Within ML-r2SCAN+rVV10, a film of Nb3Al2C (110) [P4132] on arsenic telluride (201) [C2/m] (remark: this method failed a lab check) is found to have a separation work of 2.29 J/m².